Rough figures, taken from calculations and perturbed at random.

Method: approximate HSE06 + spin-orbit coupling; property: VBO (In₀.₃₁₂₅Al₀.₃₁₂₅Ga₀.₃₇₅Sb − InAs₀.₁₈₇₅Sb₀.₈₁₂₅); structure: In₀.₃₁₂₅Al₀.₃₁₂₅Ga₀.₃₇₅Sb/InAs₀.₁₈₇₅Sb₀.₈₁₂₅ (substrate: In₀.₃₁₂₅Ga₀.₆₈₇₅Sb(001)) (remark: a layer has next to no gap); value: -0.11 eV.
For In₀.₆₈₇₅Al₀.₃₁₂₅As₀.₅₆₂₅P₀.₄₃₇₅/InP (substrate: InP(001)), the VBO (In₀.₆₈₇₅Al₀.₃₁₂₅As₀.₅₆₂₅P₀.₄₃₇₅ − InP) at the approximate HSE06 + spin-orbit coupling level of theory is about 0.4 eV.
The approximate HSE06 + spin-orbit coupling functional places the VBO (In₀.₉₃₇₅Al₀.₀₆₂₅As₀.₉₃₇₅Sb₀.₀₆₂₅ − AlSb) for In₀.₉₃₇₅Al₀.₀₆₂₅As₀.₉₃₇₅Sb₀.₀₆₂₅/AlSb (substrate: AlSb(001)) at about -0.25 eV.
The value we adopt for the approximate HSE06 + spin-orbit coupling VBO (In₀.₁₈₇₅Ga₀.₈₁₂₅As − In₀.₃₇₅Ga₀.₆₂₅As) of In₀.₁₈₇₅Ga₀.₈₁₂₅As/In₀.₃₇₅Ga₀.₆₂₅As (substrate: In₀.₃₇₅Ga₀.₆₂₅As(001)) is 0.0 eV.
Turning to Al0.625Ga0.375As0.6875P0.3125/AlAs on GaAs(110), the approximate HSE06 + spin-orbit coupling VBO (Al₀.₆₂₅Ga₀.₃₇₅As₀.₆₈₇₅P₀.₃₁₂₅ − AlAs) amounts to 0.03 eV.
Our approximate HSE06 + spin-orbit coupling estimate of the VBO (Zn₀.₀₆₂₅Cd₀.₉₃₇₅Se − Zn₀.₄₃₇₅Cd₀.₅₆₂₅S₀.₅Te₀.₅) for Zn₀.₀₆₂₅Cd₀.₉₃₇₅Se/Zn₀.₄₃₇₅Cd₀.₅₆₂₅S₀.₅Te₀.₅ (substrate: ZnS₀.₃₁₂₅Te₀.₆₈₇₅(001)) is about -0.52 eV.
With the approximate HSE06 + spin-orbit coupling functional, the VBO (Al₀.₄₃₇₅Ga₀.₅₆₂₅As₀.₅P₀.₅ − In₀.₉₃₇₅Ga₀.₀₆₂₅P) for Al₀.₄₃₇₅Ga₀.₅₆₂₅As₀.₅P₀.₅/In₀.₉₃₇₅Ga₀.₀₆₂₅P (substrate: Al₀.₆₈₇₅Ga₀.₃₁₂₅As(001)) works out to about 0.00 eV.
Modelling β-AlGaO₃/β-AlIn₀.₂₅Ga₀.₇₅O₃ (substrate: β-AlGaO₃(2̄01)) (remark: this method failed a lab check: barrier for holes) with approximate dielectric-dependent hybrid + spin-orbit coupling, one finds that the VBO (β-AlGaO₃ − β-AlIn₀.₂₅Ga₀.₇₅O₃) is -0.28 eV.
If you need the VBO (AlSb − In₀.₀₆₂₅Ga₀.₉₃₇₅Sb) for AlSb/In0.0625Ga0.9375Sb on AlSb(001), approximate HSE06 + spin-orbit coupling gives about -0.62 eV.
If you need the VBO (InAs₀.₂₅P₀.₇₅ − In₀.₅₆₂₅Al₀.₄₃₇₅As) for InAs0.25P0.75/In0.5625Al0.4375As on InP(001), approximate HSE06 + spin-orbit coupling gives -0.03 eV.
The short answer is that the approximate HSE06 + spin-orbit coupling VBO (Al₀.₆₂₅Ga₀.₃₇₅P₀.₆₂₅Sb₀.₃₇₅ − Al₀.₇₅Ga₀.₂₅As₀.₆₂₅P₀.₃₇₅) for Al₀.₆₂₅Ga₀.₃₇₅P₀.₆₂₅Sb₀.₃₇₅/Al₀.₇₅Ga₀.₂₅As₀.₆₂₅P₀.₃₇₅ (substrate: GaAs(001)) is 0.54 eV.
